Machine-learning estimates, not calculations

| Compound | Functional | Remark | Result |
|---|---|---|---|
| P-31c Ti3O(0001)/R-3m YOF(0001) interface | ML-r2SCAN+rVV10 | this method failed a lab check: work of separation | work per unit area to separate the interface into two free surfaces 1.18 J/m^2 |
| P-31m PbSb2O6(10-12)/Cmce Bi2TeO6(010) interface | ML-r2SCAN+rVV10 | - | work per unit area to separate the interface into two free surfaces 1.63 J/m^2 |
| Zr(0001)/α-silicon nitride-type Si3N4(10−10) interface | ML-r2SCAN+rVV10 | this method failed its lab check | reversible work per unit area to separate the interface into two free surfaces 3.57 J/m^2 |
| Fm-3m Al(110)/R-3m NaTmS2(0001) interface | ML-r2SCAN+rVV10 | this method failed a lab check: work of separation | work per unit area to separate the interface into two free surfaces 0.6 J/m^2 |